formula  space group  system  functional  result
Y2NiZn3  Pmm2  (0 1 0) surface plane  ML-RPBE  chlorine adsorption energy calculated with the RPBE functional -2.42 eV
Y3Au7Si4  P1  (1 0 0) surface plane  ML-r²SCAN  r2SCAN-calculated nitrogen adsorption energy ΔE_N -0.80 eV
MgRhAl  Pnma  (2 1 0) surface plane  ML-r²SCAN  r2SCAN-calculated hydrogen adsorption energy ΔE_H -0.46 eV
Sr3S4Ca4  Immm  (100) surface  an ML model of the study of adsorption in HSE06 (starting from r2SCAN's structures)  energy of adsorption of HCOO from the Heyd–Scuseria–Ernzerhof (HSE06) functional -3.64 eV
full-Heusler ScPd2Pb  -  (1 0 0) surface plane  ML-RPBE  hydrogen adsorption energy calculated with the RPBE functional -0.13 eV
ClGaO2  P6_3/mmc  (10-10) surface plane  an ML model of the study of adsorption in HSE06+D4 (starting from r2SCAN's structures)  O adsorption energy (HSE06+D4) 3.33 eV
Rh2Be2Zn  P4/mbm  (210) surface  an ML model of the study of adsorption in HSE06+D4 (starting from r2SCAN's structures)  H adsorption energy (HSE06+D4) -0.85 eV
MgHfO3  R3c  (11-20) surface plane  an ML model of the study of adsorption in HSE06 (starting from r2SCAN+rVV10's structures)  energy of oxygen adsorption with the Heyd–Scuseria–Ernzerhof (HSE06) functional 2.06 eV